Estimates, from a fitted model

ML-estimated stiffness coefficient C12 [GPa]:
Cs2NiBr4: 7.9
FeTiNi2: 146
LaCd9As7: 42.9
P2S3: 3.65
Sr3Sc2Ge3O12: 77
LiIn0.1Y0.9F4: 56
Tb2Zr2O7: 106
ScBi12 (space group No. 139): 26.9